Q: What does ML-DFT-r2SCAN give for the (100) face of Li<sub>4</sub>BaO<sub>4</sub> (P4/nbm, No. 125)?
A: The DFT-r2SCAN OOH adsorption energy is 3.37 eV.

Q: What does an ML model of the study of adsorption in HSE06 (starting from r2SCAN's structures) give for the (0001) face of PbCsSb (R-3m, No. 166)?
A: The hybrid-DFT (HSE06) adsorption energy for *O is 0.86 eV.